Machine-learning estimates, not calculations

According to ML-r2SCAN+rVV10, tetragonal CuGaS2(101) grown on tetragonal AgGaS2(110) has a work of separation (WoS) of 0.55 J m⁻².
At the ML-r2SCAN+rVV10 level, hexagonal ZrTe(11-20) grown on cubic YbIn(100) shows a work of separation (WoS) of 1.73 J m⁻².